Machine-learning estimates:

We ran ML-r²SCAN on CaMg<sub>4</sub>Ge<sub>3</sub> (P4/mmm) and found that its bulk modulus B is 54 GPa.

We ran ML-r²SCAN on Pa2AlC2 (Pnma) and found that its unscreened plasma frequency is 2.3 eV.

We ran ML-HSE06 on MgAlON (P3m1) and found that its estimated bandgap is 4.5 eV.

When Ni12GaSb3 (P4/mmm) is calculated with ML-r²SCAN, the heat of formation is -0.1 eV/atom.

We ran ML-r2SCAN+rVV10 on Y4ScSe7 (Cm) and found that its heat of formation is -2.2 eV/atom.

We ran ML-r2SCAN+rVV10 on C<sub>6</sub>H<sub>8</sub>MnS<sub>10</sub>O<sub>2</sub> (Aea2) (remark: without LO-TO splitting) and found that its highest optical phonon frequency at Γ is 3015 cm-1.

We ran ML-r2SCAN+rVV10 on a hexagonal vanadium diboride (10-12)/orthorhombic Ag<sub>2</sub>GeS<sub>3</sub>(100) stack (remark: this method failed a lab check) and found that its interfacial work of separation is 2.5 J/m^2.

When RuPSe (P-1) is calculated with ML-r²SCAN, the valence-band hole effective mass is 0.8 m₀.